# Values estimated by a neural network for real and hypothetical materials (not first-principles results)

We ran ML-r2SCAN+rVV10 with HSE06 band edges on the LiBr(100) (Fm-3m)/ZrO2(110) (Fm-3m) heterojunction and found that its barrier height for holes going from LiBr to ZrO2 is 0.62 eV.
We ran ML-r2SCAN+rVV10 with HSE06 band edges on the CsAuCl3(112) (I4/mmm)/La2Si2O7(001) (P2_1/c) heterojunction and found that its barrier height for holes going from CsAuCl3 to La2Si2O7 is 1.05 eV.
We ran ML-r2SCAN+rVV10 with HSE06 band edges on the PrBr3(10-10) (P6_3/m)/ScN(110) (F-43m) heterojunction (remark: 4f levels left out) and found that its barrier height for holes going from PrBr3 to ScN is -2.39 eV.
We ran ML-r2SCAN+rVV10 with HSE06 band edges on P31c Si3N4(10-10) on Fd-3m Ag2MoO4(110) and found that its barrier height for holes going from Si3N4 to Ag2MoO4 is 0.09 eV.
We ran ML-r2SCAN+rVV10 with HSE06 band edges on the CaF2(111) (Fm-3m)/C(100) (Fd-3m) heterojunction, coincidence cell 2 and found that its barrier height for holes going from CaF2 to C is -3.54 eV.
When the SrGeTeO6(11-22) (P312)/InGaP2(100) (P-4m2) [zincblende (110)] heterojunction is calculated with ML-r2SCAN+rVV10 with HSE06 band edges, the barrier height for holes going from SrGeTeO6 to InGaP2 is -3.28 eV.
When Pnma BaCO3(001) on Cm ScAl3N4(010) [wurtzite (11-20)] is calculated with ML-r2SCAN+rVV10 with HSE06 band edges, the barrier height for holes going from BaCO3 to ScAl3N4 is -1.83 eV.
We ran ML-r2SCAN+rVV10 with HSE06 band edges on I4/mmm Ba4As2O(001) on Fm-3m MgO(100) and found that its barrier height for holes going from Ba4As2O to MgO is 2.80 eV.
When the BaS3(001) (P-42_1m)/CuAlS2(101) (I-42d) heterojunction is calculated with ML-r2SCAN+rVV10 with HSE06 band edges, the barrier height for holes going from BaS3 to CuAlS2 is -0.62 eV.
When Pcca BiGaO3(001) on P-3m1 CaCd2Sb2(0001), fit 2 is calculated with ML-r2SCAN+rVV10 with HSE06 band edges, the barrier height for holes going from BiGaO3 to CaCd2Sb2 is -2.96 eV.
We ran ML-r2SCAN+rVV10 with HSE06 band edges on I4/m Ba2CaWO6(110) on Fd-3m Si(100), fit 3 and found that its barrier height for holes going from Ba2CaWO6 to Si is -3.21 eV.
When the BaTiO3(100) (P4mm)/BaO(100) (Fm-3m) heterojunction is calculated with ML-r2SCAN+rVV10 with HSE06 band edges, the barrier height for holes going from BaTiO3 to BaO is -0.06 eV.
We ran ML-r2SCAN+rVV10 with HSE06 band edges on the CdZnTe2(112) (P-4m2) [zincblende (110)]/GaAs(100) (F-43m) heterojunction and found that its barrier height for holes going from CdZnTe2 to GaAs is -0.15 eV.
When P63/mmc InGaO3(11-20) on Fd-3m C(110) is calculated with ML-r2SCAN+rVV10 with HSE06 band edges, the barrier height for holes going from InGaO3 to C is -1.58 eV.
When the PtF4(110) (Fdd2)/CaZnF4(001) (I4_1/a) heterojunction is calculated with ML-r2SCAN+rVV10 with HSE06 band edges, the barrier height for holes going from PtF4 to CaZnF4 is 1.29 eV.
When the CuBr(110) (F-43m)/WSe2(0001) (P6_3/mmc) heterojunction is calculated with ML-r2SCAN+rVV10 with HSE06 band edges, the barrier height for holes going from CuBr to WSe2 is -0.58 eV.
When the SnO2(100) (P4_2/mnm)/Ba2ZnO3(001) (C2/c) heterojunction is calculated with ML-r2SCAN+rVV10 with HSE06 band edges, the barrier height for holes going from SnO2 to Ba2ZnO3 is -1.38 eV.
When the La2Hf2O7(110) (Fd-3m)/Y2SiO5(20-1) (C2/c) heterojunction is calculated with ML-r2SCAN+rVV10 with HSE06 band edges, the barrier height for holes going from La2Hf2O7 to Y2SiO5 is 0.32 eV.
We ran ML-r2SCAN+rVV10 with HSE06 band edges on the Cd2GeAs4(100) (Pnma)/BaTiO3(100) (Amm2) heterojunction and found that its barrier height for holes going from Cd2GeAs4 to BaTiO3 is 2.76 eV.
When I-42d CuAlTe2(001) on P63/mmc MoSe2(0001), fit 2 is calculated with ML-r2SCAN+rVV10 with HSE06 band edges, the barrier height for holes going from CuAlTe2 to MoSe2 is -0.59 eV.
We ran ML-r2SCAN+rVV10 with HSE06 band edges on Pmc21 InGaN2(100) [wurtzite (11-20)] on Fd-3m MgAl2O4(110) and found that its barrier height for holes going from InGaN2 to MgAl2O4 is 2.13 eV.
When the ZnSe(100) (F-43m)/InP(100) (F-43m) heterojunction is calculated with ML-r2SCAN+rVV10 with HSE06 band edges, the barrier height for holes going from ZnSe to InP is -0.27 eV.
We ran ML-r2SCAN+rVV10 with HSE06 band edges on the TiO2(112) (I4_1/amd)/Li2Te(110) (Fm-3m) heterojunction, coincidence cell 2 and found that its barrier height for holes going from TiO2 to Li2Te is -2.98 eV.
We ran ML-r2SCAN+rVV10 with HSE06 band edges on the SrCaGe(001) (Pnma)/GaP(110) (F-43m) heterojunction and found that its barrier height for holes going from SrCaGe to GaP is 0.82 eV.
We ran ML-r2SCAN+rVV10 with HSE06 band edges on F-43m AlSb(110) on Pmc21 AlInN2(010) [wurtzite (10-10)], fit 2 and found that its barrier height for holes going from AlSb to AlInN2 is 1.54 eV.
We ran ML-r2SCAN+rVV10 with HSE06 band edges on the BaO(100) (Fm-3m)/PdS2(001) (Pbca) heterojunction, coincidence cell 2 and found that its barrier height for holes going from BaO to PdS2 is -0.05 eV.
When the HfS2(0001) (P-3m1)/BaF2(111) (Fm-3m) heterojunction, coincidence cell 3 is calculated with ML-r2SCAN+rVV10 with HSE06 band edges, the barrier height for holes going from HfS2 to BaF2 is 2.29 eV.
We ran ML-r2SCAN+rVV10 with HSE06 band edges on Fm-3m BaF2(110) on R-3m KErTe2(10-14) (remark: 4f levels left out) and found that its barrier height for holes going from BaF2 to KErTe2 is -5.77 eV.
We ran ML-r2SCAN+rVV10 with HSE06 band edges on the BaTiO3(100) (Amm2)/BaMgF4(010) (Cmc2_1) heterojunction and found that its barrier height for holes going from BaTiO3 to BaMgF4 is 3.07 eV.
When P42/mnm ZnF2(100) on P-3m1 SrMg2Sb2(10-11), fit 2 is calculated with ML-r2SCAN+rVV10 with HSE06 band edges, the barrier height for holes going from ZnF2 to SrMg2Sb2 is -5.14 eV.
When the LiH(100) (Fm-3m)/CaCN2(01-12) (R-3m) heterojunction is calculated with ML-r2SCAN+rVV10 with HSE06 band edges, the barrier height for holes going from LiH to CaCN2 is 0.57 eV.
We ran ML-r2SCAN+rVV10 with HSE06 band edges on I4/mmm CaO2(001) on R32 Ga7Te10(01-12) and found that its barrier height for holes going from CaO2 to Ga7Te10 is -1.70 eV.